Estimates for ideal, clean interfaces

surrogate r²SCAN+rVV10 gives R-3c TeO3(12-32) on I4/mmm La2O2Te(103) a separation work of 1.65 J m-2.
surrogate r²SCAN+rVV10 gives rhombohedral PdCoO2 (0001)/orthorhombic Ni3B (010) a separation work of 4.78 J m-2.